Surrogate-model predictions

crystal, functional, work of separation [J/m²]
Fm-3m Ag(100) grown on Fm-3m Cu(111), ML-estimated r²SCAN+rVV10, 2.58